ML estimates (not first-principles results):

With ML-r2SCAN+rVV10, we obtain for a-(Al2O3)0.379(SiO2)0.571(Y2O3)0.05 (remark: a learned potential made the glass) a formation energy of -3.14 eV/atom.

Calculations on amorphous Si56La24Fe20 oxynitride with 50% N with ML-r2SCAN (remark: a learned potential made the glass) yield a static dielectric constant of 14.0.

With ML-r2SCAN, we obtain for Al4 La5 Pt15 [P6_3] a shear modulus of 48.4 GPa.

With ML-G0W0 with spin-orbit coupling, we obtain for K4SnSe4 [Pnma] a predicted band gap of 3.62 eV.